1. Fe(110) on Mo-terminated MoB2(0001): ML-r2SCAN+rVV10 (remark: this method failed a lab check) interface separation energy 5.13 J m-2